Predictions of a model fitted to DFT for known or invented materials (not simulated directly).

| formula | symmetry | case | functional | remark | result |
|---|---|---|---|---|---|
| glassy Ta₀.₆₈Zn₀.₃₂O₂.₀₂ | - | - | ML-r2SCAN with HSE06's shift | a learned potential made the glass; this method failed a lab check | estimated Tauc gap 4.7 eV |
| CdCu₂SSe₃Sn | #8 | (100) slab | ML-DFT-r2SCAN | - | surface energy 0.4 J/m² |
| Ag₆F₁₂Mg | #18 | - | ML-r2SCAN+rVV10 | - | plasma frequency 0.5 eV |
| (CH₄)₂VOF₄ | #33 | - | ML-r2SCAN+U+rVV10 | - | estimated band gap 2.4 eV |
| Ba₁₂Pd₅Pt | #12 | - | ML-r2SCAN+rVV10 | - | energy of formation -0.4 eV per atom |
| amorphous Fe83B14Al3 | - | - | ML-DFT-r2SCAN | a learned potential made the glass | density 7.3 g/cm³ |
| hexagonal NbSe₂(0001)/orthorhombic Ca₃AsN(100) interface | - | - | ML-r2SCAN+rVV10 | this method failed a lab check | work of separation 1.1 J/m² |
| Cd₃MgSe₄ | #215 | Na at the Mg position (Na_Mg), in the growth that favours it most | ML-r2SCAN with HSE06 band edges | further charges may be stable | formation energy with Fermi level in mid gap 0.7 eV |
| Hf2Zn | I4/mcm | - | ML-r2SCAN, from the Fermi surface | - | mean plasma frequency 3.5 eV |
| Ce3YAlZnIn3S13 | P-1 | - | ML-r2SCAN+rVV10 | - | mean lattice thermal conductivity with one isotope of each element at 300 K by the Boltzmann equation in r2SCAN 1.1 W/(m K) |
| Fe(110)/B-terminated HfB₂(0001) (aluminium diboride type) interface | - | - | ML-r2SCAN+rVV10 | this method failed a lab check | work of separation 5.5 J/m² |
| glassy Si₀.₇₃Nb₀.₁₈Ti₀.₀₉O₂.₀₉ | - | - | ML-r2SCAN+rVV10 | a learned potential made the glass | formation energy -3.0 eV/atom |
| AuMn₂Te₆ | #129 | (001) slab | ML-DFT-r2SCAN | - | adsorption energy of O by r2SCAN 1.6 eV |
| BaCl₄Pd | #140 | barium–palladium anti-site defect pair, charge: 0 | ML-DFT-r2SCAN | - | energy to exchange two nearby atoms 2.5 eV |
| BiIrO₆PtRh | #10 | (110) slab | ML-DFT-r2SCAN | - | adsorption energy of C by r2SCAN 2.5 eV |
| Mg2MnGa3Ir3Ru3 | Ima2 | - | ML-DFT-r2SCAN | - | bulk modulus 199 GPa |